ZnGeAsP (space group Cc, #9) by ML-r²SCAN and r²SCAN+rVV10 -> static relative permittivity 13.2
a-Sm₀.₉Be₀.₁O₁.₀₅N₀.₂₆/4H-SiC stack by ML-r²SCAN with hybrid band edges (remark: a learned potential made the glass; this method failed a lab check; 4f levels left out) -> CBO (Sm₀.₉Be₀.₁O₁.₀₅N₀.₂₆ minus 4H-SiC) -0.25 eV
Sr3Pt3Cu (space group Cmcm) by ML-r2SCAN meta-GGA -> free-carrier plasma frequency 2.93 eV
bilayer OsNBr by ML-r²SCAN+rVV10 (remark: this method failed a lab check) -> energy per unit area required to separate the layers 0.300 J m⁻²